These calculated values have been blurred a little, so none is exact.

What does approximate r2SCAN (Ansatz, on a learned potential's structure, mesh ang: 32) give for the E_seg per defect of the Cu Σ17(410) GB with a loose-site vacancy? about 0.0 eV.
Based on approximate r2SCAN+rVV10 with HSE06 band edges, the conduction band offset E_c(MgI2) − E_c(MoSe2) for the 2D heterostructure MgI2/MoSe2 is estimated at about 1.42 eV.
The pair binding energy for neutral defects (positive = bound) for Cd on In's site next to P on In's site in zinc-blende InP (F-43m), according to approximate HSE, is about 1.28 eV.
For a ScAl3N4(010) [wurtzite (11-20)]/monoclinic HfZrO4(10-2) [ferroelectric hafnia (210)] junction, the approximate r2SCAN+rVV10 work of separation W_sep is 1.8 J m-2.
In approximate HSE, the metastable (0/-) charge transition level below the CBM associated with the vacancy–hydrogen complex (V(Si)–H(i)) in O4SiZr (No. 141) (remark: the host may rearrange around v_Si–H_i(0)) is about 3.42 eV.
Applied to F on O's site next to Mg on Al's site in θ-Al2O3 (C2/m), approximate HSE gives the (+/0) charge transition level below the CBM as 6.44 eV.
At the approximate r²SCAN level, the work of separation with slabs frozen at the interface geometry for Cd3Ir on top of amorphous Al2O3 (remark: a learned potential made the glass) is about 1.2 J m-2.
For a system consisting of the nitrogen–hydrogen complex (N(O)–H(i)) in hexagonal La2O3 (No. 164), the approximate HSE metastable (-/2-) charge transition level above the VBM is 3.59 eV.
We consider a phosphorus-site vacancy (V(P)) in zinc-blende GaP (remark: v_P can rearrange into a lower defect), for which the approximate HSE metastable (+/0) charge transition level below the CBM is 1.0 eV.
In approximate r2SCAN (VASP, relaxed), the impurity segregation energy from the bulk associated with the B dopant occupying void site 1, surrounded by 1 Ti, 1 Ge and 2 Si atoms, in the film of amorphous-Ti0.50(Si,Ge)0.50-on-Si0.5Ge0.5 contact sample 14 is 1.06 eV.
The approximate HSE value of the pair binding energy for neutral defects (positive = bound) for the tellurium–chlorine complex (Te(Si)–Cl(i)) in diamond cubic Si is 0.89 eV.
The approximate HSE number for the pair binding energy for (C(Si)-Zn(Si))^{2-} from C(Si)^{0} + Zn(Si)^{2-} (positive = bound) of the carbon–zinc complex (C(Si)–Zn(Si)) in diamond cubic Si is about 0.4 eV.
For reference, the approximate HSE segregation energy from bulk Si for Si0.75Ge0.25 on (001) Si with Ga substitution for either Ge or Si at the interface (1.69 × 10¹⁴ atoms per square centimeter) (remark: the alloy is an ordered stand-in) is about -0.2 eV.
